Task: estimate the ML-r²SCAN result for PdIrYGe2 (space group I-4m2).
Answer: formation energy -0.8 eV/atom

Q: What does ML-r²SCAN give for NiIr (space group I41/amd)?
A: The formation energy is 0.0 eV/atom.

Q: What does ML-r²SCAN give for SrTi2O5 (space group Cmmm)?
A: The formation energy is -3.4 eV/atom.

Q: What does ML-r²SCAN give for LaCu3Si2Pd4PtAu8 (space group R-3m)?
A: The formation energy is -0.3 eV/atom.

Q: What does ML-r2SCAN+rVV10 give for C30H36Te4 (space group P-1)?
A: The formation energy is 0.0 eV/atom.

Q: What does ML-r²SCAN give for CuZn2Y2 (space group C2/c)?
A: The formation energy is -0.3 eV/atom.

Task: estimate the ML-r²SCAN result for C3InAl8 (space group R3m).
Answer: formation energy -0.1 eV/atom

Task: estimate the ML-HSE06+D3 result for Ca3Rb4As2S2 (space group Cccm).
Answer: formation energy -1.3 eV/atom